These calculated values have been blurred a little, so none is exact

According to approximate HSE06, one P atom in place of a host N atom immediately neighbouring the C_N substitutional defect in wurtzite GaN has a binding energy for C_N(-1) + P_N(0) → C_N–P_N(-1) of 0.05 eV.

According to approximate HSE06, a complex of Li at an interstitial site and a vacancy on the Hf sublattice at nearest-neighbour separation in baddeleyite-type HfO2 (remark: the atom fills the vacancy; v_Hf(-4) may not be converged) has a complex binding energy with E_F at mid-gap of 4.07 eV.

According to approximate HSE06, the Si-on-La substitution as a nearest neighbour of the H interstitial in hexagonal La2O3 (P-3m1) has a fixed-charge binding energy (q = +2) of 0.37 eV.

At the approximate HSE06 level, a nearest-neighbor pair of an O vacancy and substitutional Sn on the Si sublattice in α-quartz SiO2 (remark: the host may rearrange around Sn_Si–v_O(-2)) shows a pair binding energy at total charge -2 of 2.78 eV.